# Predictions of a model fitted to DFT (not simulated directly)

According to ML-r2SCAN+rVV10, Ca5Sn2As6 (Pbam) has an isotropic average of the lattice thermal conductivity tensor at 300 K without isotopic disorder (phonon Boltzmann equation, r2SCAN meta-GGA) of 1.55 W/m·K. At the ML-r2SCAN+U level, BiMnO(CrO4) (P-1) (evaluated at temperature T = 300 K) shows a lattice thermal conductivity without isotope scattering of 5.4 W/m·K. According to ML-DFT (r2SCAN), gadolinium niobate (I41/a) (evaluated at temperature T = 300 K) has a lattice thermal conductivity without isotope scattering of 4.1 W/m·K. According to ML-r2SCAN+rVV10, Sr10Ca5Te4S3O8 (P-1) (evaluated at temperature T = 300 K) has a lattice thermal conductivity without isotope scattering of 2.71 W/m·K. According to ML-r2SCAN+rVV10, ordered Sn0.5Si0.5S (Pm) has an isotropic average of the lattice thermal conductivity tensor at 300 K without isotopic disorder (phonon Boltzmann equation, r2SCAN meta-GGA) of 2.79 W/m·K. At the ML-DFT (r2SCAN) level, rocksaline MgMoN2 (evaluated at temperature T = 300 K) shows a lattice thermal conductivity without isotope scattering of 69 W/m·K. At the ML-DFT (r2SCAN) level, Pm2GeO5 (P21/c) shows an isotropic average of the lattice thermal conductivity tensor at 300 K without isotopic disorder (phonon Boltzmann equation, r2SCAN meta-GGA) of 2.50 W/m·K. According to ML-r2SCAN+rVV10, BaCdGeSe4 (Ama2) (temperature: 300) has an isotropic average of the lattice thermal conductivity tensor at 300 K without isotopic disorder (phonon Boltzmann equation, r2SCAN meta-GGA) of 1.21 W/m·K.